# Surrogate-model predictions for real and hypothetical materials

Si0.5Al0.27La0.15Hf0.08O1.79 glass by ML-r2SCAN+rVV10 (remark: a learned potential made the glass) => material density 3.74 g/cm3
amorphous Fe73B17Ir10 by ML-r2SCAN (remark: a learned potential made the glass) => material density 8.95 g/cm3
Y0.84Hf0.16O1.58 glass by ML-r2SCAN+rVV10 (remark: a learned potential made the glass) => material density 5.85 g/cm3
Ga0.21Sb0.27Te0.19Se0.33 glass by ML-r2SCAN+rVV10 (remark: a learned potential made the glass) => material density 5.32 g/cm3
SiCaYOxNy glass (Si:Ca:Y = 72:23:5, O:N = 53:47) by ML-r2SCAN+rVV10 (remark: a learned potential made the glass) => material density 2.97 g/cm3
La0.86Y0.14O1.5 glass by ML-r2SCAN+rVV10 (remark: a learned potential made the glass) => material density 6.05 g/cm3
Ga0.12Ge0.05S0.83 glass by ML-r2SCAN+rVV10 (remark: a learned potential made the glass) => material density 2.44 g/cm3
Si0.52Ta0.28Mg0.2O1.94 glass by ML-r2SCAN+rVV10 (remark: a learned potential made the glass) => material density 4.22 g/cm3
Ge0.19Si0.39As0.42 glass by ML-r2SCAN+rVV10 (remark: a learned potential made the glass) => material density 4.23 g/cm3
non-crystalline Ni0.45Zr0.2Co0.18B0.17 by ML-r2SCAN (remark: a learned potential made the glass) => material density 7.94 g/cm3
amorphous W55Zr25N20 by ML-r2SCAN (remark: a learned potential made the glass) => material density 13.35 g/cm3
Zr0.77Hf0.12Nb0.11O2.055 glass by ML-r2SCAN+rVV10 (remark: a learned potential made the glass) => material density 5.93 g/cm3
La0.39Zr0.33Hf0.28O1.805 glass by ML-r2SCAN+rVV10 (remark: a learned potential made the glass) => material density 6.82 g/cm3
Ga0.58Ta0.32Sr0.1O1.77 glass by ML-r2SCAN+rVV10 (remark: a learned potential made the glass) => material density 6.09 g/cm3
amorphous Al50Y34Si16 oxide by ML-r2SCAN+rVV10 (remark: a learned potential made the glass) => material density 3.80 g/cm3
Ge0.25Se0.48S0.27 glass by ML-r2SCAN+rVV10 (remark: a learned potential made the glass) => material density 3.57 g/cm3
amorphous Ge80B15Al5 oxide by ML-r2SCAN+rVV10 (remark: a learned potential made the glass) => material density 3.39 g/cm3
amorphous B61Si39 oxynitride with 19% N by ML-r2SCAN+rVV10 (remark: a learned potential made the glass) => material density 2.07 g/cm3
Ge0.61As0.39 glass by ML-r2SCAN+rVV10 (remark: a learned potential made the glass) => material density 5.17 g/cm3
Hf0.34Te0.27Se0.39 glass by ML-r2SCAN+rVV10 (remark: a learned potential made the glass) => material density 7.91 g/cm3
Al0.72Hf0.12Si0.1Ta0.06O1.67 glass by ML-r2SCAN+rVV10 (remark: a learned potential made the glass) => material density 4.46 g/cm3
amorphous 67ZnO–24.9WO3–8.1Y2O3 (mol%) by ML-r2SCAN+rVV10 (remark: a learned potential made the glass) => material density 6.05 g/cm3
Sn0.74Mg0.26O1.74 glass by ML-r2SCAN+rVV10 (remark: a learned potential made the glass) => material density 5.95 g/cm3
amorphous 34.2In2O3–49.7HfO2–16.1SnO2 (mol%) by ML-r2SCAN+rVV10 (remark: a learned potential made the glass) => material density 7.82 g/cm3